# Neural-network predictions for real and hypothetical materials (not first-principles results)

At the ML-DFT-r2SCAN level, the (11-1) surface of Lu15ScO16Se8 [Cm] shows an ionization potential of 5.03 eV.
At the ML-DFT-r2SCAN level, monoclinic Rb2LaB3Sb2O12 [#12] shows a static permittivity of 9.5.